Machine-learning estimates, not calculations

At the surrogate r2SCAN+rVV10 level, Im-3m Li(110) on I4/mmm Li2CN2(101) (remark: this method failed a lab check: work of separation) shows a work of separation of 0.4 J/m². According to surrogate r2SCAN+rVV10, a film of Cmcm titanium disilicide (001) on Cmcm Nb2B3(010) has a work of separation of 3.8 J/m². At the surrogate r2SCAN+rVV10 level, a film of Pnma platinum silicide (101) on P4/mmm CuAu(110) shows a work of separation of 2.8 J/m². At the surrogate r2SCAN+rVV10 level, a film of Cmcm zirconium disilicide (001) on Pnma dinickel silicide (100) shows a work of separation of 3.6 J/m². According to surrogate r2SCAN+rVV10, a film of P-3m1 praseodymium(III) oxide (0001) on Fd-3m carbon(111) has a work of separation of 2.2 J/m². At the surrogate r2SCAN+rVV10 level, a film of R-3m LiPb(11-20) on Pm-3m VTc(110) shows a work of separation of 2.4 J/m². At the surrogate r2SCAN+rVV10 level, a film of Fmmm Cs2P3(111) on P-3m1 magnesium antimonide (10-11) shows a work of separation of 0.4 J/m². At the surrogate r2SCAN+rVV10 level, P-6m2 MoP(10-10) on C2/m Nb6C5(110) shows a work of separation of 2.8 J/m². According to surrogate r2SCAN+rVV10, Im-3m Na(100) on Im-3m W(110) has a work of separation of 1.3 J/m². According to surrogate r2SCAN+rVV10, Pm-3m ZrRu(110) on Pm-3m TmIn3(100) has a work of separation of 2.9 J/m². According to surrogate r2SCAN+rVV10, a film of Cmcm scandium monosilicide (001) on Pmn21 copper cadmium germanium sulfide (010) (remark: this method failed a lab check: work of separation) has a work of separation of 1.3 J/m². At the surrogate r2SCAN+rVV10 level, a film of Im-3m iron(110) on P41212 tellurium dioxide (101) (remark: this method failed a lab check: work of separation) shows a work of separation of 2.2 J/m². At the surrogate r2SCAN+rVV10 level, a film of Cmcm zirconium monosilicide (111) on Pnnm nickel diantimonide (010) shows a work of separation of 1.6 J/m². According to surrogate r2SCAN+rVV10, a film of Pm-3m TbHg(111) on Pm-3m YAg(111) has a work of separation of 2.8 J/m². According to surrogate r2SCAN+rVV10, a film of Pm-3m NbIr3(111) on P63/mmc Pm(0001) has a work of separation of 3.9 J/m². At the surrogate r2SCAN+rVV10 level, a film of P63/mcm pentatitanium trisilicide (10-10) on I4/mmm La2BiO2(101) shows a work of separation of 2.3 J/m². At the surrogate r2SCAN+rVV10 level, a film of Pm-3n Nb3Te(110) on F-43m cadmium sulfide (110) (remark: this method failed a lab check: work of separation) shows a work of separation of 2.4 J/m². According to surrogate r2SCAN+rVV10, a film of P21/m hafnium triselenide (001) on Fm-3m barium fluoride (111) has a work of separation of 0.3 J/m². At the surrogate r2SCAN+rVV10 level, a film of Fm-3m yttrium antimonide (100) on R-3m magnesium cyanamide (01-12) (remark: this method failed a lab check: work of separation) shows a work of separation of 0.4 J/m². At the surrogate r2SCAN+rVV10 level, a film of C2/m Hf2Te(001) on Cmcm hafnium disilicide (001) shows a work of separation of 2.2 J/m². At the surrogate r2SCAN+rVV10 level, the scheelite-structured hafnium germanate (001)–titanium(0001) interface (remark: this method failed a lab check: a work of adhesion's change between two substrates) shows a work of separation of 4.2 J/m². According to surrogate r2SCAN+rVV10, P4/mbm Hf3Si2(111) on Im-3m Mo(111) has a work of separation of 4.4 J/m². According to surrogate r2SCAN+rVV10, a film of P21/m tantalum triselenide (10-1) on Im-3m chromium(110) has a work of separation of 1.9 J/m². At the surrogate r2SCAN+rVV10 level, a film of P63/mmc palladium monotelluride (10-10) on P21/m zirconium tritelluride (001) shows a work of separation of 0.3 J/m². According to surrogate r2SCAN+rVV10, Cmcm ScSi(111) on Fm-3m Au(110) has a work of separation of 2.5 J/m². At the surrogate r2SCAN+rVV10 level, Pnnm CuSe2(010) on P4/mbm YB4(001) shows a work of separation of 2.6 J/m². At the surrogate r2SCAN+rVV10 level, a film of P4/mmm TiAlN2(110) [rock salt (100)] on P42/m palladium sulfide (001) (remark: this method failed a lab check: work of separation) shows a work of separation of 2 J/m². At the surrogate r2SCAN+rVV10 level, a film of P-3m1 platinum diselenide (0001) on Pm-3m MgPd(110) shows a work of separation of 1.3 J/m². According to surrogate r2SCAN+rVV10, P63/mmc Ti3Al(10-10) on Pnnm CaCl2(100) (remark: this method failed a lab check: work of separation) has a work of separation of 0.9 J/m². At the surrogate r2SCAN+rVV10 level, a film of Pm-3m SrTl(111) on P-3m1 titanium disulfide (0001) (remark: this method failed a lab check: work of separation) shows a work of separation of 1.6 J/m². According to surrogate r2SCAN+rVV10, the olivine-structured beryllium aluminate (100)–lithium(110) interface (remark: this method failed a lab check: a work of adhesion's change between two substrates) has a work of separation of 2.1 J/m². At the surrogate r2SCAN+rVV10 level, a film of Pmn21 AgCd2GaS4(010) on F-43m beryllium telluride (111)B shows a work of separation of 0.8 J/m².